Estimates, from a fitted model

For each compound: ML-estimated E_g [eV]; ML-estimated modulus of compression [GPa]
Mg1.9Li0.1Pb is 0.10 39.0
KLi2Sb is 1.49 21.3
Bi2Pd3O6 is 1.07 113
Li2Sr0.5Pt0.5GeS4 is 2.12 42.6
ZrSSe0.9Te0.1 is 1.08 38.2
Rb2BaNa2Ge2S7 is 3.27 23.6
SrMnS2O6 is 4.61 46.5
Ni13Ge3WS16 is 0.83 86
rhombohedral AgLaSe1.7O0.3 (R-3m) is 1.96 62
Ni0.8Mn0.2O is 3.48 183
Na1.87YCs0.2Ag0.928Cl6 is 4.75 22.1
Rb3CoMo4O15 is 2.22 38.2
CsCeCdTe3 is 1.92 16.9
Li2Sn(AuS2)2 is 2.37 29.9
CdSiCu2Se4 is 1.93 69
AgSn2Br5 is 2.63 19.6